These calculated values have been blurred a little, so none is exact.

According to approximate PBE0, the E_b for (Mg_Zr-Ti_Zr)′′′ formed from Mg_Zr′′ + Ti_Zr′ (positive if bound) for titanium replacing zirconium neighboring magnesium replacing zirconium (Ti_Zr–Mg_Zr) in monoclinic ZrO2 (P2_1/c, monoclinic) equals about 0.09 eV.
Here the conduction band offset of CaF2 with respect to CdSe for CaF2(110) [Fm-3m]/CdSe(110) [F-43m] is given by approximate r²SCAN+rVV10 with HSE06 band edges as about 4.0 eV.
The segregation energy E_seg from the Si0.25Ge0.75 interior obtained with approximate r2SCAN for C_Ge or C_Si at the Ge/Si0.25Ge0.75(001) heterointerface (1.59·10¹⁴ at./cm²) (remark: the alloy is an ordered stand-in) is about 0.0 eV.
The approximate r2SCAN prediction for the transition level (0/2−) above E_v of strontium replacing hafnium neighboring strontium replacing hafnium (Sr_Hf–Sr_Hf) in monoclinic ordered Hf0.5Zr0.5O2 (Pc, monoclinic, long-range-ordered alloy) (remark: the host may rearrange around Sr_Hf–Sr_Hf(0)) is about 0.37 eV.
With approximate r2SCAN, the vacancy–solute binding energy (positive values indicate attraction) for Si migration by the vacancy mechanism in Al (Fm-3m, fcc, on Al's site, paired with a vacancy of Al) is about 0.1 eV.
Approximate r²SCAN+rVV10 with HSE06 band edges predicts the valence band offset of GeSe with respect to BiI3 for BiI3 on GeSe (remark: this method failed a lab check: barrier for holes) to be 1.47 eV.
Result for an Al3Ru electrode on a-HfSiO4 (remark: a learned potential made the glass), approximate r2SCAN level, work per unit area to separate the interface without relaxation: about 1.35 J/m^2.
The entry for the Ge/Si(110) heterojunction with Sn on an interfacial Ge or Si site (0.8·10¹⁴ at./cm²) records the approximate r2SCAN shift in the band lineup of Ge with respect to Si as 0.0 eV.
The entry for vacancy-mediated zinc diffusion on the rhodium sublattice in Rh records the approximate r2SCAN vacancy–solute binding energy (positive values indicate attraction) as -0.02 eV.
Based on approximate HSE06, the E_b for Fermi energy at mid-gap (positive if bound) for sulfur replacing oxygen neighboring fluorine replacing oxygen (S_O–F_O) in β-Ga2O3 is estimated at about -0.01 eV.
The predicted segregation energy E_seg from the Al0.25Ga0.75N interior for Te in place of N at the interface of Al0.25Ga0.75N on GaN(0001) (2.85×10¹⁴ per cm²), using approximate r2SCAN, is -0.3 eV.
Our approximate r²SCAN+rVV10 with HSE06 band edges estimate of the φ_Bn for a film of TiAl(001) [P4/mmm] on HfZrO4(101) [P-1] [baddeleyite (-101)] (remark: this method failed a lab check: a barrier's change between two metals on one substrate) is 1.09 eV.
This section concerns a hydrogen interstitial defect neighboring carbon replacing oxygen (H_i–C_O) in monoclinic ZrO2 (P2_1/c, monoclinic) (remark: C_O–H_i(+7) may not be converged; C_O–H_i(+5) may not be converged), whose transition level (7+/5+) above E_v in approximate HSE06 is about 1.75 eV.
Our approximate r²SCAN (VASP, unrelaxed, cells: 2, k points: 3, spin: False) estimate of the change in electron Schottky barrier height for As for Si in plane 4 (site 1, with 4 Si as neighbours) at a contact of amorphous Co0.50Si0.50 on Si, sample 1 is -0.6 eV.
